Predictions of a model fitted to DFT for known or invented materials.

Crystal & Space group & Theory & G [GPa] \\
\hline
Ga7GeAs3S4 & Pm & ML-r2SCAN+rVV10 & 35 \\
W2Ga4Ge & P4/mbm & ML-r2SCAN+rVV10 & 92 \\
WRh$_8$ & I4/mmm, no. 139 & ML-r2SCAN meta-GGA & 156 \\
AlY$_3$Ge$_3$ & Imm2, no. 44 & ML-r2SCAN+rVV10 & 59 \\